Surrogate-model predictions

We ran estimated HSE06 on Nb on Hf's site next to interstitial Ni in monoclinic HfO2 (P21/c) and found that its binding energy at E_F = the conduction band's bottom is 0.21 eV.
We ran ML-estimated r2SCAN on diffusing In interstitials in the +3 charge state in 4H-SiC and found that its energy barrier for diffusion (excluding formation) is 2.35 eV.